Neural-network predictions for possibly hypothetical materials (not calculations):

ML-r²SCAN+rVV10 predicts that Nb$_{2}$CS$_{2}$ in bilayer form (remark: this method failed a lab check) has a work of adhesion (W$_{ad}$) of 0.38 J/m².

ML-r²SCAN+rVV10 predicts that CrS$_{2}$ in bilayer form (remark: this method failed a lab check) has a work of adhesion (W$_{ad}$) of 0.39 J/m².

ML-r²SCAN+rVV10 predicts that ScSiS$_{3}$ in bilayer form (remark: this method failed a lab check) has a work of adhesion (W$_{ad}$) of 0.25 J/m².

ML-r²SCAN+rVV10 predicts that bilayer As2SbO5(OH) (remark: this method failed a lab check) has a work of adhesion (W$_{ad}$) of 0.28 J/m².

ML-r²SCAN+rVV10 predicts that Bi$_{2}$Te$_{2}$S in bilayer form (remark: this method failed a lab check) has a work of adhesion (W$_{ad}$) of 0.29 J/m².

ML-r²SCAN+rVV10 gives bilayer KNbCl6 (remark: this method failed a lab check) a work of adhesion (W$_{ad}$) of 0.23 J/m².

ML-r²SCAN+rVV10 predicts that SrB$_{2}$Se$_{6}$ in bilayer form (remark: this method failed a lab check) has a work of adhesion (W$_{ad}$) of 0.35 J/m².

ML-r²SCAN+rVV10 predicts that NiPb$_{2}$O$_{2}$I$_{2}$ in bilayer form (remark: this method failed a lab check) has a work of adhesion (W$_{ad}$) of 0.27 J/m².

ML-r²SCAN+rVV10 gives TaTcTe$_{2}$ in bilayer form (remark: this method failed a lab check) a work of adhesion (W$_{ad}$) of 0.36 J/m².

ML-r²SCAN+rVV10 gives NbCoTe$_{2}$ in bilayer form (remark: this method failed a lab check) a work of adhesion (W$_{ad}$) of 0.37 J/m².

ML-r²SCAN+rVV10 predicts that bilayer Nb3SiTe6 (remark: this method failed a lab check) has a work of adhesion (W$_{ad}$) of 0.36 J/m².

ML-r²SCAN+rVV10 predicts that LuCuP$_{2}$Se$_{6}$ in bilayer form (remark: this method failed a lab check) has a work of adhesion (W$_{ad}$) of 0.26 J/m².

ML-r²SCAN+rVV10 gives ThCo$_{2}$Te$_{2}$ in bilayer form (remark: this method failed a lab check) a work of adhesion (W$_{ad}$) of 0.36 J/m².

ML-r²SCAN+rVV10 predicts that bilayer Zr3Se2 (remark: this method failed a lab check) has a work of adhesion (W$_{ad}$) of 0.45 J/m².

ML-r²SCAN+rVV10 predicts that bilayer As$_{2}$S$_{3}$ (space group 2) (remark: this method failed a lab check) has a work of adhesion (W$_{ad}$) of 0.26 J/m².

ML-r²SCAN+rVV10 predicts that TaOCl$_{2}$ in bilayer form (remark: this method failed a lab check) has a work of adhesion (W$_{ad}$) of 0.23 J/m².

ML-r²SCAN+rVV10 gives HfTeS$_{4}$ in bilayer form (remark: this method failed a lab check) a work of adhesion (W$_{ad}$) of 0.26 J/m².

ML-r²SCAN+rVV10 gives SiH in bilayer form (remark: this method failed a lab check) a work of adhesion (W$_{ad}$) of 0.16 J/m².

ML-r²SCAN+rVV10 gives bilayer YSe3 (remark: this method failed a lab check) a work of adhesion (W$_{ad}$) of 0.37 J/m².

ML-r²SCAN+rVV10 predicts that Pd$_{3}$Ge$_{2}$Se$_{2}$ in bilayer form (remark: this method failed a lab check) has a work of adhesion (W$_{ad}$) of 0.52 J/m².

ML-r²SCAN+rVV10 predicts that TiSeTe in bilayer form (remark: this method failed a lab check) has a work of adhesion (W$_{ad}$) of 0.34 J/m².

ML-r²SCAN+rVV10 gives Ti$_{2}$PTe$_{2}$ in bilayer form (remark: this method failed a lab check) a work of adhesion (W$_{ad}$) of 0.37 J/m².

ML-r²SCAN+rVV10 gives CoNiSe$_{4}$ in bilayer form (remark: this method failed a lab check) a work of adhesion (W$_{ad}$) of 0.69 J/m².

ML-r²SCAN+rVV10 gives Hf$_{2}$PSe$_{2}$ in bilayer form (remark: this method failed a lab check) a work of adhesion (W$_{ad}$) of 0.34 J/m².